Surrogate-model predictions

At the estimated HSE06 level, sodium in place of one hafnium atom paired with substitutional titanium on the hafnium sublattice in monoclinic HfO2 (remark: shallow levels aren't counted) shows a thermodynamic charge transition level (-1/-3) from the valence band of 1.69 eV.